Surrogate-model predictions

According to surrogate HSE06, the nearest-neighbour pair of substitutional Te on the O site and the N_O substitutional defect in wurtzite ZnO (remark: shallow levels aren't counted) has a (+3/+2) level measured from the valence band maximum of 0.33 eV.
At the surrogate HSE06 level, Ni at an interstitial site as a nearest neighbour of Zn occupying one In site in bixbyite In2O3 (Ia-3) shows a neutral binding energy of 2.67 eV.
According to ML-estimated HSE06, Nb at a site normally held by Al in the first coordination shell of the V_Al defect in θ-Al2O3 has a binding energy associated with Nb_Al(+2) + v_Al(0) → Nb_Al–v_Al(+2) of 0.4 eV.
At the ML-predicted r2SCAN level, Bi on interstitial sites [+3] in SiO2 (P3221) (α-quartz) shows a kinetic barrier to long-range diffusion of 0.76 eV.
According to surrogate r2SCAN, W hopping via vacancies in TiN (Fm-3m) (rock-salt, on N's site, paired with a vacancy of N) has a long-range migration barrier of 4.11 eV.
According to estimated HSE06, sodium migration by the interstitial mechanism in ZrO2 (P21/c) (monoclinic, charge +1) has a migration enthalpy of 2.36 eV.
According to ML-predicted HSE06, a vacancy on the Hf sublattice with substitutional N on the O site as its nearest neighbour in monoclinic HfO2 has an association energy for N_O(-1) + v_Hf(-2) → N_O–v_Hf(-3) of 1.37 eV.
At the estimated HSE06 level, the Cu interstitial and one W atom in place of a host Zr atom on neighbouring sites in HfZrO4 (Pc) (an ordered alloy) (remark: shallow levels aren't counted) shows a transition level above valence band (+3/+2) of 3.01 eV.
According to surrogate HSE06, one In atom in place of a host Al atom as a nearest neighbour of substitutional Y on the Al site in wurtzite AlN has a binding energy, neutral complex from neutral partners of -0.09 eV.
At the ML-predicted HSE06 level, a complex of Ga on the Si site and a Se atom occupying a Si site in silicon shows an equilibrium binding energy at the conduction band's bottom of 0.75 eV.
At the estimated HSE06 level, Si occupying one As site immediately neighbouring substitutional In on the B site in cubic BAs (F-43m) shows a fixed-charge binding energy for In_B(0) + Si_As(-1) + h⁺ → In_B–Si_As(0) of 0.2 eV.
According to ML-estimated HSE06, an extra N atom between lattice sites immediately neighbouring a single Ca atom replacing Ga in β-Ga2O3 (remark: shallow levels aren't counted) has a E(-1/-2) − E_VBM of 3.24 eV.
At the estimated HSE06 level, the first-neighbour pair formed by a single Fe interstitial and Ga on the O sublattice in ceria (CeO2) (Fm-3m) shows a binding energy for Ga_O(+5) + Fe_i(+2) → Ga_O–Fe_i(+7) of -0.91 eV.
At the ML-estimated HSE06 level, a complex of the B-on-Si substitution and C at a site normally held by Si at nearest-neighbour separation in β-Si3N4 (remark: shallow levels aren't counted) shows a position of the -1/-2 level above the VBM of 4.54 eV.
At the estimated HSE06 level, the Y_La-Cr_i complex in hexagonal La2O3 (P-3m1) shows a binding energy (positive if they attract) (Y_La(-1) + Cr_i(-1) → Y_La–Cr_i(-2)) of 0.34 eV.
At the ML-predicted HSE06 level, Re occupying one Ti site and a single Ti interstitial on neighbouring sites in anatase TiO2 (I41/amd) shows a binding energy (positive if they attract) (Re_Ti(0) + Ti_i(+2) + e⁻ → Re_Ti–Ti_i(+1)) of 0.64 eV.